Surrogate-model predictions

ML-r2SCAN+rVV10 gives a NbC (100)/BPO4 (100) stack (remark: this method failed a lab check: work of separation) a work of separation (WoS) of 0.41 J/m2.

ML-r2SCAN+rVV10 predicts that a CoPt (100)/ZnSe (110) stack (remark: this method failed a lab check: work of separation) has a work of separation (WoS) of 1.54 J/m2.

ML-r2SCAN+rVV10 gives a Sr3SnO (100)/RbCl (100) stack (remark: this method failed a lab check: work of separation) a work of separation (WoS) of 0.33 J/m2.

ML-r2SCAN+rVV10 predicts that Cmcm Zr3AlN(001) on Cmcm MgTi2O5(001) (remark: this method failed a lab check: work of separation) has a work of separation (WoS) of 2.59 J/m2.

ML-r2SCAN+rVV10 predicts that a Co2Al9 (001)/TmTl (110) stack has a work of separation (WoS) of 2.25 J/m2.

ML-r2SCAN+rVV10 predicts that a Ge (100)/TaON (111) stack has a work of separation (WoS) of 1.2 J/m2.

ML-r2SCAN+rVV10 gives a PdAs2 (110)/ThSe (100) stack a work of separation (WoS) of 1.86 J/m2.

ML-r2SCAN+rVV10 predicts that Fm-3m KF(100) on Pca21 HfO2(110) has a work of separation (WoS) of 1.24 J/m2.

ML-r2SCAN+rVV10 gives a Pt6Si5 (001)/Nb6C5 (11-1) stack a work of separation (WoS) of 3.46 J/m2.

ML-r2SCAN+rVV10 predicts that a NdCd (110)/La2Hf2O7 (110) stack (remark: this method failed a lab check: work of separation) has a work of separation (WoS) of 1.11 J/m2.

ML-r2SCAN+rVV10 predicts that a NbGe2 (10-10)/RbNdS2 (10-11) stack (remark: this method failed a lab check: work of separation) has a work of separation (WoS) of 0.83 J/m2.

ML-r2SCAN+rVV10 gives a Mg (10-10)/TiGa3 (112) stack a work of separation (WoS) of 1.73 J/m2.

ML-r2SCAN+rVV10 gives an InN (10-10)/PdS2 (001) stack a work of separation (WoS) of 0.74 J/m2.

ML-r2SCAN+rVV10 predicts that a Zr (0001)/SrGa4 (101) stack has a work of separation (WoS) of 2.85 J/m2.

ML-r2SCAN+rVV10 gives a NbIr (110)/Ba2ZrO4 (110) stack (remark: this method failed a lab check: work of separation) a work of separation (WoS) of 1.78 J/m2.

ML-r2SCAN+rVV10 predicts that a ZrB12 (100)/ZrSi2 (001) stack has a work of separation (WoS) of 2.82 J/m2.